## Li$_{3}$GeAs$_{3}$Te$_{7}$ (P1), $\mathrm{Mg_{Ge}}$ defect
an ML model of the study of a defect (r²SCAN, against HSE06's band edges) results
remark: further charges may be stable
defect's formation energy in mid-gap, under the growth that favours it: 0.18 eV